IrThSi in P4/nmm, no. 129 | ML-r2SCAN | imaginary dielectric function ε2(633 nm): 17.5
CrTiTe6 in Cmcm, no. 63 | ML-r²SCAN+rVV10 | imaginary dielectric function ε2(633 nm): 15.4
Zr11Sc2Si12Ni12Pt12 in C2/m, no. 12 | ML-r2SCAN | imaginary dielectric function ε2(633 nm): 23.3
Bi4Ga2Sr3 in C2/m, no. 12 | ML-r²SCAN+rVV10 | imaginary dielectric function ε2(633 nm): 15.1